* Sn$_{2}$FeGa$_{2}$Sb$_{8}$ (#9): ML-HSE06 predicted band-gap energy (incl. SOC) 0.3 eV
* Fe$_{2}$HfTe$_{4}$ (#60): ML-r2SCAN+rVV10 predicted band-gap energy (incl. SOC) 0.1 eV
* Ti$_{2}$Ge$_{3}$Se$_{10}$ (#35): ML-HSE06 predicted band-gap energy (incl. SOC) 1.1 eV
* Sr2H3I (P-3m1): ML-r2SCAN predicted band-gap energy (incl. SOC) 2.6 eV
* ZnCoFe$_{10}$ (#123): ML-r2SCAN predicted band-gap energy (incl. SOC) 0.0 eV
* UAc$_{2}$Rb$_{3}$Te$_{6}$ (#12): ML-r2SCAN+rVV10 predicted band-gap energy (incl. SOC) 0.7 eV
* Au$_{2}$SrF$_{8}$ (#124): ML-HSE06 predicted band-gap energy (incl. SOC) 4.3 eV
* Er$_{3}$YH$_{4}$O$_{8}$ (#4): ML-r2SCAN (remark: 4f levels left out) predicted band-gap energy (incl. SOC) 4.7 eV